Estimates for ideal, clean interfaces

{"formula": "cubic BeS (110) with an orthorhombic FeP2 (001) overlayer", "xc": "ML-estimated r2SCAN+rVV10", "work of separation [J/m²]": 1.08}
{"formula": "P63/mmc MnSb(10-10) on Cmcm ScGe(111)", "xc": "ML-estimated r2SCAN+rVV10", "work of separation [J/m²]": 1.56}
{"formula": "trigonal HfSe2 (0001) with an orthorhombic CsO (010) overlayer", "xc": "ML-estimated r2SCAN+rVV10", "work of separation [J/m²]": 0.45}
{"formula": "orthorhombic Ca2Sn (100) with a cubic TaN (100) overlayer", "xc": "ML-estimated r2SCAN+rVV10", "remark": "this method failed a lab check: work of separation", "work of separation [J/m²]": 0.96}